Machine-learning estimates, not calculations

ML-predicted r2SCAN+rVV10 predicts that ScPd3 (100) deposited on ZnP2 (001) (remark: this method failed a lab check: work of separation) has a work of separation of 1.87 J/m². ML-predicted r2SCAN+rVV10 gives ZnF2 (110) with a Ce (111) overlayer (remark: this method failed a lab check: a work of adhesion's change between two substrates) a work of separation of 1.64 J/m². ML-predicted r2SCAN+rVV10 predicts that I41/amd MoB(001) on P21/c Co2Al9(001) has a work of separation of 4 J/m². ML-predicted r2SCAN+rVV10 gives NbAs (103) deposited on V3B2 (100) a work of separation of 3.6 J/m². ML-predicted r2SCAN+rVV10 predicts that Li2Te (111) deposited on TiO2 (112) [I4_1/amd] has a work of separation of 0.53 J/m². ML-predicted r2SCAN+rVV10 gives Ti2N (210) deposited on Pd2Si (11-21) a work of separation of 3.59 J/m². ML-predicted r2SCAN+rVV10 gives Os (0001) deposited on MoSi2 (110) a work of separation of 5.1 J/m². ML-predicted r2SCAN+rVV10 gives FePt (101) deposited on MnTe (0001) (remark: this method failed a lab check: work of separation) a work of separation of 1.32 J/m². ML-predicted r2SCAN+rVV10 predicts that Mo-ended SrMoO3 (001) with a Sc (0001) overlayer (remark: this method has passed no lab check, and failed one on pairs that react) has a work of separation of 3.42 J/m². ML-predicted r2SCAN+rVV10 predicts that Co2MnSi (110) deposited on LaTaO4 (100) (remark: this method failed a lab check: work of separation) has a work of separation of 1.07 J/m². ML-predicted r2SCAN+rVV10 predicts that YSi (010) with an Al (111) overlayer (remark: this method has passed no lab check, and failed one on pairs that react) has a work of separation of 1.8 J/m². ML-predicted r2SCAN+rVV10 gives NaTaO3 (120) with a Sn (100) overlayer (remark: this method failed a lab check: a work of adhesion's change between two substrates) a work of separation of 0.45 J/m². ML-predicted r2SCAN+rVV10 predicts that BaZnOS (010) deposited on In6S7 (001) has a work of separation of 0.54 J/m². ML-predicted r2SCAN+rVV10 gives Ti5Si4 (001) deposited on TiAlN2 (110) [rock salt (100)] a work of separation of 2.47 J/m². ML-predicted r2SCAN+rVV10 gives Ti2GaC (0001) deposited on MgB4 (001) (remark: this method failed a lab check: work of separation) a work of separation of 4.81 J/m². ML-predicted r2SCAN+rVV10 predicts that Co2MnGe (111) deposited on W2C (010) has a work of separation of 5.21 J/m². ML-predicted r2SCAN+rVV10 gives Mo(110) on Si-ended W5Si3(110) (W5Si3 structure) (remark: this method has passed no lab check, and failed one on pairs that react) a work of separation of 3.96 J/m². ML-predicted r2SCAN+rVV10 predicts that Hf(0001) on C(001) (diamond structure) (remark: this method failed its lab check) has a work of separation of 4.61 J/m². ML-predicted r2SCAN+rVV10 predicts that Cu3Al (021) deposited on Ru (10-10) has a work of separation of 4.73 J/m². ML-predicted r2SCAN+rVV10 gives Ni2In3 (0001) deposited on PbF2 (111) (remark: this method failed a lab check: work of separation) a work of separation of 0.64 J/m². ML-predicted r2SCAN+rVV10 gives ErMg (100) deposited on RbF (100) (remark: this method failed a lab check: work of separation) a work of separation of 0.53 J/m². ML-predicted r2SCAN+rVV10 gives YPt2 (110) deposited on LuPd (110) a work of separation of 3.16 J/m². ML-predicted r2SCAN+rVV10 gives Bi2TeO6 (010) deposited on BiO2 (100) a work of separation of 0.98 J/m². ML-predicted r2SCAN+rVV10 gives CaWO4 (112) deposited on rhombohedral CuAlO2 (01-12) a work of separation of 0.78 J/m².